# Surrogate-model predictions for known or invented materials

Crystal & Symmetry & Functional & Imaginary part of the interband dielectric function at 1.25 eV \\
\hline
La3Mg4Pt4 & Immm & ML-r2SCAN & 30.0 \\
La2YNi2 & P4/mbm & ML-r2SCAN & 36.2 \\
Al9Au5MgRhSc21 & F-43m & ML-r2SCAN & 32.5 \\
Na3PdSe4 & P-43m & ML-r2SCAN & 4.75 \\
Y3AgCu5 & P-62m & ML-r2SCAN & 26.8 \\
La4Bi2PN2 & C2/m & ML-r2SCAN+rVV10 & 3.67 \\
Al4IrMn8Pt15 & Pmmn & ML-r2SCAN & 34.7 \\
CaIrNSnSr & Cmce & ML-r2SCAN+rVV10 & 15.0 \\
SnTiV2 & Ama2 & ML-r2SCAN & 29.9 \\
Si3TiY & P6_3/mmc & ML-r2SCAN & 24.7 \\
Ir5Nb5PtTiZr6 & Immm & ML-r2SCAN & 40.3 \\
MgCu4In6 & I-42m & ML-r2SCAN & 49.0 \\
Ga3Mg5MnPdSr2 & Cm & ML-r2SCAN & 28.8 \\
BaInNi3IrPt4 & C2/m & ML-r2SCAN & 37.8 \\
Cr4Fe12SiSn3Se8 & R-3m & ML-r2SCAN & 18.6 \\
Bi3Ni4PdSc2Y2 & P4/mmm & ML-r2SCAN & 22.4 \\